Neural-network predictions for real and hypothetical materials

crystal & symmetry & case & method & remark & result \\
\hline
rhombohedral calcium hexafluoroplatinate (11$\bar{2}$0)/tetragonal Ba$_{2}$ZrO$_{4}$ (001) stack & - & - & ML-r2SCAN+rVV10 with HSE06 band edges & - & VBO (CaPtF$_{6}$ relative to Ba$_{2}$ZrO$_{4}$) -2.62 eV \\
hexagonal rhenium (0001)/trigonal zirconium diselenide (0001) stack & - & - & ML-r2SCAN+rVV10 with HSE06 band edges & this method failed a lab check & n-type Schottky barrier height 0.11 eV \\
TlSbTe$_{2}$ & I4/mcm & (110)-oriented surface & ML-r2SCAN+rVV10 & - & work function Φ 3.93 eV \\
scandium gallium nitride ScGa$_{3}$N$_{4}$ & Cm & B-for-Ga substitution (B$_{Ga}$), defect formation energy minimized over growth conditions & ML-r2SCAN with HSE06 band edges & further charges may be stable & formation energy with the Fermi level at midgap 1.31 eV \\
Ba2Pt3CuSi4 & P-4m2 & - & ML-r2SCAN meta-GGA & - & ħω_p 4.31 eV \\
AlAsP (81.25% P)/InAlP (56.25% In) heterojunction, pseudomorphic on GaAs(001) & - & - & ML-HSE06 + spin-orbit coupling & this method failed a lab check & VBO (AlAs$_{0.1875}$P$_{0.8125}$ relative to In$_{0.5625}$Al$_{0.4375}$P) -0.11 eV \\
uranium manganese silicide U$_{2}$Mn$_{3}$Si$_{5}$ & P4/mnc & - & ML-r2SCAN meta-GGA & - & bulk modulus 105 GPa \\
Y4PtAg3 & Pmm2 & - & ML-r2SCAN meta-GGA & - & ħω_p 3.50 eV \\